Estimated by a model fitted to DFT

I4/mcm Mo2B(211) on Pm-3m HfIr3(100) by estimated r²SCAN+rVV10 => work of separation 5.7 J/m²
film of cubic NdB6 (111) on cubic TiNiSn (110) by estimated r²SCAN+rVV10 (remark: this method failed a lab check: work of separation) => work of separation 2.27 J/m²
film of 413 MAX phase AlTi4N3 (0001) on tetragonal CoGa3 (111) by estimated r²SCAN+rVV10 => work of separation 4.05 J/m²
film of bcc Na (110) on cubic RbI (100) by estimated r²SCAN+rVV10 (remark: this method failed a lab check: work of separation) => work of separation 0.15 J/m²
Pm-3m SrZrO3(100) on I4/m Ba2CaWO6(110) by estimated r²SCAN+rVV10 => work of separation 2.68 J/m²
film of tetragonal TiGa3 (101) on tetragonal Sr2ZnN2 (001) by estimated r²SCAN+rVV10 (remark: this method failed a lab check: work of separation) => work of separation 1.03 J/m²
Sr (111)–YVO4 (110) interface by estimated r²SCAN+rVV10 (remark: this method failed a lab check: a work of adhesion's change between two substrates) => work of separation 1.16 J/m²
film of orthorhombic GeS (100) on cubic LiCl (100) by estimated r²SCAN+rVV10 => work of separation 0.27 J/m²